Machine-learning estimates, not calculations

Compound  Space group  Case  Functional  Binding energy Eb for Fermi level in the middle of the gap (energy released on pairing) [eV]
3C-SiC  F-43m  Be on C's site next to Pt on C's site  surrogate hybrid DFT (HSE06)  2.16